ML-r2SCAN+rVV10 gives a-As3Ge19Se78 (remark: a learned potential made the glass) a density of 4.18 g/cm³.

ML-r2SCAN+rVV10 gives a-Hf0.75Sr0.17Zr0.08O1.83 (remark: a learned potential made the glass) a density of 8.22 g/cm³.

ML-r2SCAN+rVV10 predicts that a-Zr0.44In0.35B0.21OxNy (N/(N+O) = 0.4) (remark: a learned potential made the glass) has a density of 5.52 g/cm³.

ML-DFT (r2SCAN) gives Nb32Ta30Zr38 metallic glass (remark: a learned potential made the glass) a density of 9.63 g/cm³.

ML-r2SCAN+rVV10 predicts that a-Al0.72Y0.15Ta0.13OxNy (N/(N+O) = 0.28) (remark: a learned potential made the glass) has a density of 4.54 g/cm³.

ML-r2SCAN+rVV10 gives a-Ge83Lu12Si5 (remark: a learned potential made the glass) a density of 6.29 g/cm³.

ML-r2SCAN+rVV10 gives a-Hf0.83B0.17OxNy (N/(N+O) = 0.37) (remark: a learned potential made the glass) a density of 9.03 g/cm³.

ML-DFT (r2SCAN) gives B34Co58W8 metallic glass (remark: a learned potential made the glass) a density of 9.42 g/cm³.

ML-r2SCAN+rVV10 gives a-Ge37Sb28Se35 (remark: a learned potential made the glass) a density of 5.25 g/cm³.

ML-r2SCAN+rVV10 predicts that amorphous Ti66Nb25Si9 oxide (remark: a learned potential made the glass) has a density of 3.95 g/cm³.

ML-r2SCAN+rVV10 predicts that a-Te0.88Al0.12O1.94 (remark: a learned potential made the glass) has a density of 5.35 g/cm³.

ML-r2SCAN+rVV10 predicts that a-Al0.63Si0.23Sc0.14OxNy (N/(N+O) = 0.49) (remark: a learned potential made the glass) has a density of 3.16 g/cm³.

ML-r2SCAN+rVV10 gives amorphous Hf60Al21Si19 oxide (remark: a learned potential made the glass) a density of 7.00 g/cm³.

ML-DFT (r2SCAN) gives Nb74P13Ta13 metallic glass (remark: a learned potential made the glass) a density of 8.96 g/cm³.

ML-DFT (r2SCAN) predicts that In62Ni38 metallic glass (remark: a learned potential made the glass) has a density of 7.87 g/cm³.

ML-r2SCAN+rVV10 predicts that a-Hf0.87Nb0.13O2.065 (remark: a learned potential made the glass) has a density of 8.83 g/cm³.